Surrogate-model predictions

Formula & System & Functional & Binding energy of the +3 complex [eV] \\
\hline
4H-SiC & S on C's site next to interstitial K & ML-predicted HSE06 & -0.93 \\